Machine-learning estimates, not calculations

monoclinic HfO2, interstitial Cu next to interstitial Mn
functional: ML-predicted HSE06
binding energy at E_F = mid-gap: 0.28 eV

zircon, ZrSiO4, first-neighbour pair formed by the Ga-on-Si substitution and an empty Zr lattice site
functional: estimated HSE06
defect-pair binding energy for Ga_Si(-1) + v_Zr(-4) → Ga_Si–v_Zr(-5): -1.23 eV

zinc-blende GaP, Co_i interstitial paired with a K interstitial
functional: ML-estimated HSE06
binding energy (positive if they attract) (between neutral defects): 0.56 eV

Si-I, Cr_i-Li_i complex
functional: ML-estimated HSE06
binding energy for Cr_i(+1) + Li_i(+1) → Cr_i–Li_i(+2): -0.17 eV

molybdenite (MoS2) in P63/mmc, Se_S-Zr_Mo pair
functional: estimated HSE06
association energy for Se_S(0) + Zr_Mo(-2) → Se_S–Zr_Mo(-2): -0.06 eV

wurtzite GaN, carbon atom occupying a nitrogen site paired with a potassium atom at an interstitial site
functional: ML-predicted HSE06
binding energy of the complex formed via C_N(0) + K_i(+1) → C_N–K_i(+1): 0.26 eV

alpha-quartz SiO2 in P3221, substitutional Be on the Si site and the O_i defect side by side
functional: estimated HSE06
defect-pair binding energy for Be_Si(0) + O_i(0) → Be_Si–O_i(0): 2.77 eV

diamond (C), interstitial Cu next to interstitial Cu
functional: estimated HSE06
binding energy with the Fermi level at mid-gap: 0.45 eV

4H-SiC in P63mc, single F atom replacing Si immediately neighbouring F on the C sublattice
functional: estimated HSE06
binding energy (positive if they attract) (F_C(0) + F_Si(-1) → F_C–F_Si(-1)): 4.57 eV

fluorite CaF2, nearest-neighbor pair of an Y_Ca substitution and magnesium in place of one calcium atom
functional: surrogate HSE06
binding energy of the pair in charge state +1: 0.16 eV

α-Al2O3, calcium substituting for aluminum paired with strontium in place of one aluminum atom
functional: ML-HSE06
complex binding energy, Ca_Al(+1) + Sr_Al(+1) → Ca_Al–Sr_Al(+2): 0.81 eV

CuAu-I ordered InGaAs2, substitutional C on the As site in the first coordination shell of the Nb-on-In substitution, an ordered alloy
functional: ML-predicted HSE06
Fermi-level-dependent binding energy at the valence band's top: 0.61 eV

hexagonal La2O3, single F atom replacing O as a nearest neighbour of substitutional Ca on the La site
functional: ML-estimated HSE06
association energy for Ca_La(-1) + F_O(+1) → Ca_La–F_O(0): 0.29 eV

SiGe, ordered as zinc blende (the real alloy is random), cobalt atom at an interstitial site paired with a manganese interstitial
functional: ML-predicted HSE06
pair binding energy for a Fermi level at the valence band's top: -0.14 eV

wurtzite AlN in P63mc, Hf on the Al site beside As substituting for N
functional: ML-predicted HSE06
binding energy (positive if they attract) (Fermi level at mid-gap): 0.06 eV

beta-Ga2O3 in C2/m, nearest-neighbor pair of a cobalt interstitial and tin substituting for gallium
functional: ML-HSE06
fixed-charge binding energy (q = +2): -0.53 eV

wurtzite BeO, Li substituting for Be and substitutional N on the O site side by side
functional: estimated HSE06
energy released by the reaction Li_Be(-1) + N_O(0) → Li_Be–N_O(-1): 0.1 eV

hafnon, HfSiO4, Ni_Si-S_O complex
functional: surrogate HSE06
energy gain upon Ni_Si(-3) + S_O(-1) → Ni_Si–S_O(-4): 0.88 eV

rhombohedral LaAlO3, nearest-neighbor pair of a missing La atom and Zr replacing a La atom
functional: ML-predicted HSE06
binding energy in the neutral charge state: 4.8 eV

wurtzite ZnO, Zn interstitial and Sn substituting for Zn on neighbouring sites
functional: estimated HSE06
binding energy with the Fermi level at mid-gap: -1.9 eV

tetragonal SrTiO3, complex of N substituting for O and a Sr_O substitution
functional: estimated HSE06
fixed-charge binding energy (q = +3): 0.81 eV

cubic CdTe, complex of an As_Te substitution and Ge substituting for Cd
functional: ML-HSE06
binding energy in the neutral charge state: 1.11 eV

germanium, interstitial O as a nearest neighbour of Ga occupying one Ge site
functional: surrogate HSE06
binding energy for Ga_Ge(-1) + O_i(0) → Ga_Ge–O_i(-1): 0.12 eV

monoclinic ZrO2, Cr at an interstitial site and W occupying one Zr site on neighbouring sites
functional: ML-predicted HSE06
fixed-charge binding energy for W_Zr(-1) + Cr_i(-1) → W_Zr–Cr_i(-2): 0.87 eV